1. Bi(0001) on a Mg-terminated KMgF₃(001) substrate: ML-r2SCAN+rVV10 with HSE06 band edges electron injection barrier 4.97 eV
2. CuPd(110) on an Y₂SiO₅(001) substrate: ML-r2SCAN+rVV10 with HSE06 band edges electron injection barrier 3.76 eV
3. Pt(001) on TiO2(110) (brookite structure): ML-r2SCAN+rVV10 with HSE06 band edges electron injection barrier 0.80 eV
4. NiAl(110) on a Li₂O(110) substrate: ML-r2SCAN+rVV10 with HSE06 band edges electron injection barrier 3.27 eV
5. Pb(111) on a MgCO₃(10−14) substrate: ML-r2SCAN+rVV10 with HSE06 band edges electron injection barrier 2.42 eV
6. Cu(001) on SiO2(101) (α-cristobalite structure): ML-r2SCAN+rVV10 with HSE06 band edges electron injection barrier 3.66 eV
7. Cu₃Au(111) on a LiGaO₂(100) substrate: ML-r2SCAN+rVV10 with HSE06 band edges electron injection barrier 2.05 eV
8. Ca(001) on an InTaO₄(−111) substrate: ML-r2SCAN+rVV10 with HSE06 band edges electron injection barrier 1.05 eV
9. Al(111) on a tetragonal zirconia-type ZrO₂(001) substrate: ML-r2SCAN+rVV10 with HSE06 band edges electron injection barrier 0.92 eV
10. W(110) on a BaO-terminated BaZrO₃(001) substrate: ML-r2SCAN+rVV10 with HSE06 band edges electron injection barrier 0.88 eV
11. Re(0001) on an α-cristobalite-type SiO₂(111) substrate: ML-r2SCAN+rVV10 with HSE06 band edges electron injection barrier 4.54 eV
12. Mg(0001) on ThO2(110) (fluorite structure): ML-r2SCAN+rVV10 with HSE06 band edges electron injection barrier 2.02 eV